Surrogate-model predictions for possibly hypothetical materials (not simulated directly):

At the ML-r²SCAN with HSE06 band edges level, a Sc vacancy defect (v_Sc) in Na4Sc3PuS8 (space group R-3m, no. 166) (remark: further charges may be stable) shows a (0/+) defect level above the top of the valence band of 0.40 eV.
At the ML-DFT (r2SCAN) level, TaRh6Ga (space group P4/mmm) shows an intraband plasma frequency of 4.95 eV.
According to ML-DFT (r2SCAN), Y5Ru4In (space group P4/mmm, no. 123) has a bulk elastic modulus of 99 GPa.
According to ML-HSE06+SOC, the junction between Cd0.5Mg0.5S0.625Se0.375 and In0.8125Al0.1875As grown on In0.9375Al0.0625As(001) (remark: this method failed a lab check) has an E_v(Cd0.5Mg0.5S0.625Se0.375) - E_v(In0.8125Al0.1875As) of -1.33 eV.